Surrogate-model predictions

{"formula": "Cmcm CaAg(111) on P63/mmc Ti2GaC(0001)", "xc": "ML-estimated r2SCAN+rVV10", "work of separation [J/m²]": 2.31}
{"formula": "Im-3m Li(110) on P-3m1 SrMg2As2(0001)", "xc": "ML-estimated r2SCAN+rVV10", "remark": "this method failed a lab check: work of separation", "work of separation [J/m²]": 0.92}
{"formula": "FeSn(0001) (P6/mmm)/YCrO3(110) (Pnma)", "xc": "ML-estimated r2SCAN+rVV10", "remark": "this method failed a lab check: work of separation", "work of separation [J/m²]": 1.77}
{"formula": "SrO(001) covered by La(111)", "xc": "ML-estimated r2SCAN+rVV10", "remark": "this method failed a lab check: a work of adhesion's change between two substrates", "work of separation [J/m²]": 0.97}
{"formula": "Fm-3m CdF2(110) on P21/m TiS3(10-1)", "xc": "ML-estimated r2SCAN+rVV10", "work of separation [J/m²]": 0.73}
{"formula": "CdGeAs2(101) (I-42d)/MoSe2(0001) (P63/mmc)", "xc": "ML-estimated r2SCAN+rVV10", "work of separation [J/m²]": 0.25}
{"formula": "LaTe(100) (Fm-3m)/NiSb(0001) (P63/mmc)", "xc": "ML-estimated r2SCAN+rVV10", "work of separation [J/m²]": 2.11}
{"formula": "LiGa(111) (Fd-3m)/Cs2SnCl6(111) (Fm-3m)", "xc": "ML-estimated r2SCAN+rVV10", "remark": "this method failed a lab check: work of separation", "work of separation [J/m²]": 1.13}
{"formula": "TiC(100) (Fm-3m)/Cu2CdSiTe4(103) (I-42m)", "xc": "ML-estimated r2SCAN+rVV10", "remark": "this method failed a lab check: work of separation", "work of separation [J/m²]": 0.85}
{"formula": "LuPd(110) (Pm-3m)/RuAl(110) (Pm-3m)", "xc": "ML-estimated r2SCAN+rVV10", "work of separation [J/m²]": 3.55}
{"formula": "RuO2(110) (P42/mnm)/Na3Sb(0001) (P63/mmc)", "xc": "ML-estimated r2SCAN+rVV10", "remark": "this method failed a lab check: work of separation", "work of separation [J/m²]": 1.39}
{"formula": "TaB2(10-11) (P6/mmm)/Th2N2Te(101) (I4/mmm)", "xc": "ML-estimated r2SCAN+rVV10", "remark": "this method failed a lab check: work of separation", "work of separation [J/m²]": 0.96}